Estimates for ideal, clean interfaces

interface between Ta (110) and Nb2C (0001)
functional: ML-predicted r2SCAN+rVV10
remark: this method has passed no lab check, and failed one on pairs that react
work of separation: 5.44 J/m²

TaB2 (10-12) (P6/mmm)/MnPd (001) (P4/mmm) interface
functional: ML-predicted r2SCAN+rVV10
work of separation: 4.32 J/m²

YPt2 (110) (Fd-3m)/Bi2S3 (100) (Pnma) interface
functional: ML-predicted r2SCAN+rVV10
remark: this method failed a lab check: work of separation
work of separation: 1.47 J/m²

I4/mcm Mo2B(211) on P63/mmc PdTe(0001)
functional: ML-predicted r2SCAN+rVV10
work of separation: 3.36 J/m²